ML estimates (not simulated directly):

We ran ML-r²SCAN with HSE06 band edges on the ScRu–GaP(110) interface (remark: this method failed a lab check) and found that its electron barrier is 1.09 eV.
We ran ML-r²SCAN on a (311) slab of LiMgGa$_{2}$ intermetallic in Fm$\bar{3}$m and found that its work function is 3.65 eV.
We ran an ML model of a learned potential on silicon aluminum yttrium oxynitride glass (Al/(Si+Al+Y) = 0.29, Y/(Si+Al+Y) = 0.06, N/(N+O) = 0.26) and found that its density is 2.82 g/cm³.
When Cr$_{3}$ReSb$_{8}$ (chromium rhenium antimonide) in C2/m is calculated with ML-r²SCAN, the bulk modulus is 76 GPa.
We ran ML-r²SCAN on Cu/Mg site exchange in CuMgF$_{5}$ (copper magnesium fluoride) in C2/c (charge: 0) and found that its energy to exchange two nearby atoms is 0.85 eV.
We ran ML-r²SCAN on a (11$\bar{2}$0) slab of MnCo$_{2}$Al$_{3}$ intermetallic in P$\bar{3}$m1 and found that its work function is 4.68 eV.
When the CdMgSe (Cd content 62.5%)/InAlAs (In content 18.75%) heterojunction, (001) orientation, at the in-plane lattice constant of InP is calculated with ML-HSE06 + SOC (remark: this method failed a lab check), the electron barrier from the first layer into the second is 0.58 eV.
When AcMoW$_{3}$N$_{9}$ (actinium molybdenum tungsten nitride) in P2$_{1}$/c is calculated with ML-r²SCAN, the hole mass is 1.90 m_e.